crystal  space group  functional  formation energy per atom including spin-orbit coupling [eV per atom]
Li₂ZnHgBi₂S₆  P2/m  ML-r2SCAN  -0.63
TeAt  P-1  ML-r²SCAN+rVV10  -0.04
UPt7Cd2  C2/m  ML-r2SCAN  -0.54
CaGa3Hg2S  Cmmm  ML-r2SCAN  -0.52
Cs₄Rb₂U₃Se₆O₆  P1  ML-r²SCAN+rVV10  -2.19
Ti4GaS2Sb  P4/mmm  ML-r2SCAN  -0.97
La11Sc3Ga3Ni6Ag  R-3m  ML-r2SCAN  -0.35
Hf₂Pd₂Ge  P4/mbm  ML-r2SCAN  -0.61
Ti₂Ni₂Rh₂InGa  P-4m2  ML-r2SCAN  -0.59
LiH2SI  Pmma  ML-r²SCAN+rVV10  -0.65
Sr₂YNpO₆  P2  ML-r²SCAN+U  -3.48
Mg4In5Ga5PdPt  R-3m  ML-r2SCAN  -0.27